Formula  Symmetry  Method  Remark  Result
amorphous zirconium silicon aluminum oxynitride (Si/(Zr+Si+Al) = 0.3, Al/(Zr+Si+Al) = 0.08, N/(N+O) = 0.5)  -  ML-r2SCAN+rVV10  a learned potential made the glass  mass per unit volume 4.72 g/cm^3
HgCrTeO$_6$  C2, No. 5  ML-r²SCAN  -  electron effective mass 11.2 m_0
ZnS$_{0.5625}$Te$_{0.4375}$/In$_{0.0625}$Ga$_{0.9375}$As$_{0.875}$P$_{0.125}$ heterojunction, pseudomorphic on Ge(110)  -  ML-HSE06+SOC  this method failed a lab check  E$_c$(In$_{0.0625}$Ga$_{0.9375}$As$_{0.875}$P$_{0.125}$) - E$_c$(ZnS$_{0.5625}$Te$_{0.4375}$) -0.38 eV
Pm-3m CoGa(110) on a Pnma lanthanum ferrite (100) substrate  -  ML-r2SCAN+rVV10 with HSE06 band edges  this method failed a lab check  Schottky barrier height for electrons 1.26 eV
silver titanate  Cmc2$_1$, No. 36  ML-r²SCAN  -  ε$_{inf}$ 5.19
Zr$_5$Zn$_{10}$Pd$_6$Ru$_3$  Fdd2, No. 43  ML-r²SCAN  -  shear modulus 54 GPa
MgCdTe$_2$  I-42d, No. 122  ML-HSE06  -  E$_f$ -0.81 eV/atom
Bi$_2$MnF$_8$  C2/m, No. 12  ML-r2SCAN+U  -  electron effective mass 1.03 m_0